Approximate values from a learned model for possibly hypothetical materials

Compound	Symmetry	System	Method	Remark	Result
amorphous As84Ta16 oxide	-	-	ML-r²SCAN	a learned potential made the glass	estimated energy gap including band tails 3.31 eV
Be6Se5S	P31m	(10-10) surface	ML-r²SCAN	-	valence band maximum below the vacuum level 6.27 eV